Estimated by a model fitted to DFT

Compound; Theory; Remark; Work of separation [J/m²]
NbAs (103) on top of As (0001); surrogate r2SCAN+rVV10; -; 0.68
BaWO₄ (101) on top of RbAgO (110); surrogate r2SCAN+rVV10; -; 0.76
Tc (0001) on top of Ta₂N (112̄1̄); surrogate r2SCAN+rVV10; -; 4.65
Co₂FeGa (100) on top of NdCd (110); surrogate r2SCAN+rVV10; -; 3.01
LuPd (110) on top of InTe (100); surrogate r2SCAN+rVV10; -; 1.67
CaHI (001) on top of KTaO₃ (100); surrogate r2SCAN+rVV10; -; 0.2
LiPb (112̄0) on top of Ba₂SnO₄ (001); surrogate r2SCAN+rVV10; this method failed a lab check: work of separation; 0.75
SrNbO₃ (101) on top of SrTiO₃ (100); surrogate r2SCAN+rVV10; this method failed a lab check: work of separation; 3.28
Ni₃C (112̄3) on top of Ti₂AlN (0001); surrogate r2SCAN+rVV10; -; 6.01
Pm-3m CuAu3(111) on P-62m Pd2Ge(11-21); surrogate r2SCAN+rVV10; -; 2.39
Y₂BiO₂ (101) on top of VRh₃ (110); surrogate r2SCAN+rVV10; -; 2.33
Hf₃Si₂ (111) on top of K₂PtCl₄ (111); surrogate r2SCAN+rVV10; this method failed a lab check: work of separation; 2.43
Sn (110) on top of TlI (111); surrogate r2SCAN+rVV10; this method failed a lab check: work of separation; 0.35
PtSi (100) on top of Hf (101̄1); surrogate r2SCAN+rVV10; -; 4.17
P-1 HfZrO4(001) [baddeleyite (001)] on Pna21 ZnSiN2(010); surrogate r2SCAN+rVV10; -; 3.21
Mo₃Si (111) on top of SrMg (111); surrogate r2SCAN+rVV10; -; 2.45
MgGeN₂ (010) on top of BiGaO₃ (001); surrogate r2SCAN+rVV10; -; 1.81
Mo (110) on top of BaCeO₃ (001); surrogate r2SCAN+rVV10; this method failed a lab check: work of separation; 2.03
Mo₃Ge (100) on top of LaMg (100); surrogate r2SCAN+rVV10; -; 2.79
interface between Nb (110) and N-terminated Ta₂N (112̄1) (ε-Fe2N type); surrogate r2SCAN+rVV10; this method has passed no lab check, and failed one on pairs that react; 3.83
PtGe (001) on top of Co₂FeGa (100); surrogate r2SCAN+rVV10; -; 3.01
Fd-3m Ge(110) on P21/c LaTaO4(100); surrogate r2SCAN+rVV10; -; 0.77
InGaO₃ (112̄0) on top of Cu₃TaTe₄ (100); surrogate r2SCAN+rVV10; -; 0.81
LiPd (0001) on top of YNi₂ (111); surrogate r2SCAN+rVV10; -; 3.2